Surrogate-model predictions

[estimated r2SCAN+rVV10] trigonal Zr5Te6(10-10) on tetragonal TaO2(110): work of separation W_sep = 1.75 J/m²
[estimated r2SCAN+rVV10] L12 ThRh3(111) on rhombohedral RbHoO2(0001) (remark: this method failed a lab check: work of separation): work of separation W_sep = 0.44 J/m²